Rough figures, taken from calculations and perturbed at random.

The approximate DFT (r2SCAN) data give the free energy of solute segregation to grain boundaries for Mn dissolved in Co (hcp) at 850 K as about -0.58 eV.
For the (Mg$_{Zn}$ + Ag$_{Zn}$) complex in ZnO (zinc oxide), the acceptor level (-1/0) above E$_v$ at the approximate DFT (r2SCAN) level of theory is about 0.6 eV.
The approximate DFT (r2SCAN) energy required to form a vacancy for Al migration by the vacancy mechanism in W (Im-3m, bcc, on W's site, paired with a vacancy of W) is 3.6 eV.
Here the separation work for cubic VN(100) on a cubic Ge(100) substrate (remark: this method failed a lab check: work of separation) is given by approximate r2SCAN+rVV10 as about 1.47 J/m².
The predicted E$_b$ for E$_F$ at the CBM (> 0 is attractive) for the (Zn$_{Ga}$ + N$_{O}$) complex in InGaZnO$_4$ (indium gallium zinc oxide) (P2/m, No. 10, alloy with ordered site occupancy), using approximate hybrid DFT (HSE06), is -0.64 eV.
Our approximate hybrid DFT (HSE06) estimate of the metastable triple acceptor level (-3/-2) below E$_c$ for the (F$_{i}$ + C$_{O}$) complex in low quartz (O$_2$Si) (remark: C_O–F_i(-3) can rearrange into a lower defect; C_O–F_i(-3) may not be converged; C_O–F_i can rearrange into a lower defect) is about 2.43 eV.
Q: What is the approximate hybrid DFT (HSE06) migration barrier in the (0 0 1) plane for In interstitial migration in WSe$_2$ (tungsten selenide) (P6$_3$/mmc, No. 194, bulk 2H, 1+ charge state) (remark: r2SCAN's barrier changed by -0.24 eV from the smaller supercell to the larger, so it may not be converged in the cell's size)? A: about 1.5 eV.
Note on the (O$_{i}$ + Ti$_{In}$) complex in bixbyite In$_2$O$_3$: E$_b$ for Ti$_{In}$[+1] + O$_{i}$[0] → (Ti$_{In}$-O$_{i}$)[+1] (> 0 is attractive) with approximate PBE0 is about 1.21 eV.
We consider LaGa$_2$/6H-SiC(0001) (remark: this method failed its lab check), for which the approximate r2SCAN with HSE06 band edges E$_F$ − E$_v$ at the interface is about 1.5 eV.
What does approximate hybrid DFT (HSE06) give for the E$_b$ for neutral defects (> 0 is attractive) of the (Si$_{Hf}$ + Mg$_{Hf}$) complex in monoclinic HfO$_2$ (remark: the host may rearrange around Mg_Hf–Si_Hf(0))? 1.75 eV.
At the approximate DFT (r2SCAN) level, the relative energy of the most stable configuration found at 5.45 Å separation (q = -2, closest pair set to zero) for the (Zn$_{Si}$ + Ge$_{Si}$) complex in Si is about -0.17 eV.
Estimated ΔΦ$_{Bn}$ for As_Si in the film at the a-Ti$_{0.50}$Si$_{0.50}$/Si interface (sample 14, site 11, neighbors: 8 Ti, 1 Si) (approximate HSE06 with spin–orbit coupling): -0.11 eV.
As for a Σ11(113) GB in Cu with interstitial C at site 1 and substitutional C and S at the expanded and compressed sites, respectively (3× supercell), the segregation energy per defect with approximate HSE06 (VASP, on a learned potential's structure, coarse mesh) comes out at -0.93 eV.
Our approximate PBE0 estimate of the metastable double acceptor level (-2/-1) above E$_v$ for N on O's site next to W on Hf's site in HfZrO4 (Pc, an ordered alloy) (remark: a level of N_O–W_Hf may be missing) is about 5.3 eV.
In the case of the LaSc$_{0.5}$In$_{0.5}$O$_3$/LaInO$_3$ heterojunction, (001) orientation, at the in-plane lattice constant of LaSc$_{0.5}$In$_{0.5}$O$_3$, the valence band discontinuity ΔE$_v$ (positive if higher in LaSc$_{0.5}$In$_{0.5}$O$_3$) from approximate dielectric-dependent hybrid with spin–orbit coupling is about 0.19 eV.
